Estimates for ideal, clean interfaces

We ran ML-r2SCAN+rVV10 on Pm-3m RuAl(111) on P63/mmc LaSeF(0001) (remark: this method failed a lab check: work of separation) and found that its work of separation is 1.54 J/m².
We ran ML-r2SCAN+rVV10 on the Nb₂Se₉(001) [P1̄]/ZnGa₂O₄(100) [Fd3̄m] interface and found that its work of separation is 0.71 J/m².
We ran ML-r2SCAN+rVV10 on the YZn(111) [Pm3̄m]/BaMoO₃(111) [Pm3̄m] interface and found that its work of separation is 2.92 J/m².
When the BP(110) [F4̄3m]/Th₃Sb₄(110) [I4̄3d] interface is calculated with ML-r2SCAN+rVV10, the work of separation is 1.5 J/m².
When the IrO₂(110) [P4₂/mnm]/TiN(100) [Fm3̄m] interface is calculated with ML-r2SCAN+rVV10, the work of separation is 2.72 J/m².
When the HfMo₂(100) [Fd3̄m]/AuSn(0001) [P6₃/mmc] interface is calculated with ML-r2SCAN+rVV10, the work of separation is 3.83 J/m².
When P63/mmc Er(0001) on Im-3m Nb(111) is calculated with ML-r2SCAN+rVV10, the work of separation is 3.19 J/m².
When the PdSb₂(100) [Pa3̄]/PrH₂(111) [Fm3̄m] interface is calculated with ML-r2SCAN+rVV10, the work of separation is 1.34 J/m².
We ran ML-r2SCAN+rVV10 on P63/mcm Ti5Si3(10-10) on Im-3m Li(100) and found that its work of separation is 1.86 J/m².
When Cc Cu2GeS3(010) on R-3m NaRhO2(10-14) is calculated with ML-r2SCAN+rVV10, the work of separation is 1.33 J/m².
We ran ML-r2SCAN+rVV10 on the MgPdF₆(011̄2) [R3̄]/LuNbO₄(010) [C2/c] interface and found that its work of separation is 0.76 J/m².
When Pm-3m TmIn3(110) on Fm-3m Al(110) is calculated with ML-r2SCAN+rVV10, the work of separation is 1.62 J/m².